Predictions of a model fitted to DFT for materials that may not exist (not simulated directly)

According to an ML model of the study of a defect (r2SCAN+rVV10, against HSE06's band edges), C on N's site in TiZrN2IBr (P21/m) (remark: further charges may be stable) has a defect formation energy (DFE) with E_F at the center of the band gap, under defect-favoring growth conditions of 1.9 eV. According to an ML model of the study of a defect (r2SCAN, against HSE06's band edges, with one trapped carrier's self-interaction removed), a F dopant on a S site in orthorhombic Ag47S24Tl (Amm2) (remark: further charges may be stable) has a defect formation energy (DFE) with E_F at the center of the band gap, under defect-favoring growth conditions of 0.9 eV. According to ML-r2SCAN with HSE06 band edges, an Al dopant on a Hf site in monoclinic hafnium(IV) oxide (P21/c) (at the allowed chemical potentials that minimize its formation energy) (remark: further charges may be stable) has a formation energy with the Fermi level at midgap of 1.1 eV. At the ML-r2SCAN with HSE06 band edges level, N on Se's site in Ag6Zn3Sn3Se4S8 (Cm) (in the growth that favours it most) (remark: further charges may be stable) shows a formation energy with the Fermi level at midgap of 3.4 eV.